* Ir1 Mg1 O4 [I4$_1$md, no. 109]: ML-r2SCAN+U lowest of the three principal unscreened plasma energies 0.75 eV
* Ag1 Ca3 Zn3 [Imm2, no. 44]: ML-r2SCAN meta-GGA interband ε$_2$ at 5 eV 3.59
* Hf6 O21 S2 Se1 [Fmm2, no. 42]: ML-r2SCAN+rVV10 shifted to the HSE06 gap optical anisotropy Δn in the long-wavelength limit 0.054
* Ge3 Ni2 Np2 Si3 Sr2 [I4/mmm, no. 139]: ML-r2SCAN meta-GGA F$_{vib}$(600 K) -162 meV per atom
* CaVSiHgS6 [Ama2]: ML-r2SCAN+rVV10 shifted to the HSE06 gap α$_{dir}$(589 nm) 0.9 per μm
* As3 Cr1 N1 Ni3 P4 [I$\bar{4}$2m, no. 121]: ML-r2SCAN meta-GGA universal anisotropy index A^U 0.30
* Eu2TaS4(CS3) [P-1]: ML-r2SCAN meta-GGA total DOS at the Fermi energy 0.63 per eV per atom
* Co2 F9 Sc1 [P$\bar{3}$m1, no. 164]: ML-r2SCAN+U shifted to the HSE06 gap estimated E$_{onset}$ − E$_g$ 0.083 eV
* Ni6IrTe [Pm-3]: ML-r2SCAN meta-GGA net magnetic moment μ 0.474 Bohr magnetons per atom
* ZnMg(OsO4)2 [P21/c]: ML-r2SCAN meta-GGA stiffness matrix element C$_{13}$ 108 GPa
* 80WO$_3$·20ZnO glass: ML-r2SCAN+rVV10 (remark: a learned potential made the glass) mean number of nearest neighbours around a cation 4.95
* Au2 Ga1 Pd3 [P$\bar{1}$, no. 2]: ML-r2SCAN meta-GGA longitudinal acoustic velocity 3.83 km/s
* Bi1 In3 Se6 [P2$_1$/m, no. 11]: ML-r2SCAN+rVV10 upper limit of the phonon spectrum 225 cm^-1
* Hg2 Mo1 O5 [Pm$\bar{3}$m, no. 221]: ML-r2SCAN meta-GGA ρ 7.79 g/cm3
* Cr1 Ga1 O2 [P2/c, no. 13]: ML-r2SCAN meta-GGA ρ 5.58 g/cm3
* 72Ta$_2$O$_5$·21Nb$_2$O$_5$·7Sc$_2$O$_3$ glass: ML-r2SCAN+rVV10 (remark: a learned potential made the glass) mean number of nearest neighbours around a cation 5.66